At the ML-r2SCAN+rVV10 level, a-Sc₀.₆₉Si₀.₁₈W₀.₁₃O₁.₇₈₅ (remark: a learned potential made the glass) shows a density of 4.2 g/cm³.
At the ML-r2SCAN with HSE06 band edges level, the Ga₂AsP(110)–V₂Ga₅ interface (remark: this method failed a lab check) shows an electron barrier of 1.1 eV.